Compound	Symmetry	System	Functional	Remark	Result
CoPt(101) contact to Bi₂Se₃O₁₀(11-1)	-	-	ML-r2SCAN+rVV10 with HSE06 band edges	this method failed a lab check	electron Schottky barrier 1.6 eV
Hf₀.₅Mg₀.₄Si₀.₁O₁.₆ glass	-	-	ML-r2SCAN+rVV10	a learned potential made the glass	elastic modulus 136 GPa
ZnCo2Se4	C2/m	(110) surface	ML-r2SCAN+rVV10	-	surface energy per unit area 0.6 J m-2
amorphous Ta53Se47 oxide	-	-	ML-r2SCAN	a learned potential made the glass	predicted band gap including tail states 3.3 eV
ScIr5Ag4	Cmmm	(041) surface	ML-r2SCAN	-	surface energy per unit area 1.6 J m-2
Ba₁₆Sn₇GeS₃₂	P1	-	ML-HSE06	-	electronic part of the relative permittivity (ε_el) 4.8
Bi₂Te₃(0001) covered by PbS(100)	-	-	ML-r2SCAN+rVV10	this method failed a lab check	W_sep 0.4 J m-2
Ca₂Ni₇ (0001) surface	R-3m	-	ML-r2SCAN	-	DFT-r2SCAN adsorption energy of atomic hydrogen -0.8 eV
LaPt/a-Al₂O₃ gate stack	-	-	ML-r2SCAN	a learned potential made the glass; this method failed a lab check	metal gate effective work function 3.4 eV
Pd₄Pt₄BiS	Pmmm	-	ML-r2SCANh	-	formation energy from the elements -0.1 eV/atom
Zr₂Zn₁₆In	R3m	-	ML-r2SCAN	-	plasma frequency 3.9 eV
CaCo₂As₂O₈	R-3	-	ML-r2SCAN+U	-	G-modulus 35 GPa
interface between Sr(001) and LaOCl(001)	-	-	ML-r2SCAN+rVV10	this method failed a lab check	W_sep 0.4 J m-2
Ca3MgSb8O16	P1	Si on Sb's site	ML-r2SCAN+rVV10 with HSE06 band edges	further charges may be stable	(0/1−) charge transition level above the VBM 2.0 eV
C₁₁H₁₉NO₆	P-1	O monovacancy	ML-DD-RSH-CAM	further charges may be stable	(1+/0) charge transition level above the VBM 2.6 eV
HfCoPtIn	F-43m	-	ML-r2SCAN	-	plasma frequency 2.8 eV